A machine-learned model estimated all of the following values to approximate the stated functional; they are not calculations or measurements. Some random noise has been added.

Entry for the dopant-decorated vacancy MgIn3V in germanium: estimated HSE06 total binding energy (energy released on assembling the neutral cluster from isolated neutral defects) = 4.4 eV.
In the case of a substitutional N atom at the interface of Cu on Si(111) (remark: an idealized interface), the solute segregation energy (energy with the dopant at its preferred interface site less that with it in the semiconductor) from estimated r2SCAN is -1.7 eV.
For Sn occupying one Zn site in the first coordination shell of an interstitial Al atom in zinc-blende ZnSe, the binding energy (energy released when two neutral defects form a neutral pair) expected from estimated HSE06 is about 0.71 eV.
Estimated relaxed work of separation (cost per unit area of detaching the film, with the impurity on the more favourable face) for the Al(111)/CrB-type TaB(101) interface with 9.3e14 H atoms per square centimetre (remark: this method has passed no lab check, and failed one on pairs that react) (estimated r2SCAN+rVV10): about 1.5 J/m2.
In this work, the impurity-modified work of separation for the Na(110)/baddeleyite-type ZrO2(111) junction incorporating 1.75 ML of N (remark: this method failed a lab check: a work of adhesion's change between two substrates) at the estimated r2SCAN+rVV10 level is 0.81 J/m².
Modelling Pt(111) on MgAl2O4(001) (spinel structure) with Ti at 8.4 atoms per nm² between them (remark: not checked against measurements) with estimated r2SCAN, one finds that the work of separation is about 0.6 J/m2.
Applied to Ru(0001) on γ-LiAlO2-type LiAlO2(100) with 0.87 ML of Si trapped beneath the film (remark: this method failed a lab check: a work of adhesion's change between two substrates), estimated r2SCAN+rVV10 gives the relaxed film-substrate work of separation as about 0.7 J/m².
With exchange and correlation described by estimated r2SCAN, the interfacial dopant segregation energy for Os on Ge(111) with Cr at an interstitial site at the interface (remark: an idealized interface) is -3.15 eV.
Entry for the vacancy-centred BeN3V cluster in germanium (remark: all defects neutral): estimated HSE06 total vacancy-dopant binding energy = about 5.8 eV.
This section concerns the amorphous Ga0.7La0.3O1.5/Si(001) interface with Bi on the Si sublattice (remark: an idealized interface; a learned potential made the glass), whose segregation energy (negative when the best interface site is more stable than a site inside the semiconductor) in estimated r2SCAN is about -0.7 eV.
In this work, the binding energy (neutral pair relative to its separate neutral parts, positive if bound) for the Co-on-Al substitution and one Cd atom in place of a host Al atom on neighbouring sites in θ-Al2O3 at the estimated HSE06 level is 1.0 eV.
For GaN (P63mc) containing O at an interstitial site and interstitial Hf as nearest neighbours, the pairing energy (isolated neutral defects minus neutral pair, positive if bound) at the estimated HSE06 level of theory is 4.3 eV.
In this work, the binding energy (neutral pair relative to its separate neutral parts, positive if bound) for one Mo atom in place of a host B atom immediately neighbouring the Si-on-N substitution in cubic BN at the estimated HSE06 level is about 0.5 eV.
Method: estimated HSE06; property: pair dissociation energy (energy needed to split the neutral pair into isolated neutral defects); structure: the Zr_i defect paired with one H atom in an interstitial position at nearest-neighbour distance in Si; value: about 1.5 eV.
Property: complex binding energy (sum of the two neutral formation energies minus that of the neutral pair); system: Ta at an interstitial site directly beside a single B interstitial in SiGe, ordered as zinc blende (the real alloy is random); estimated HSE06 value: 1.3 eV.
In the case of the nearest-neighbour configuration of one Ba atom in place of a host Mg atom and one F atom in an interstitial position in rock-salt MgO, the pair binding energy (neutral charge states, negative if unbound) from estimated HSE06 is 1.4 eV.
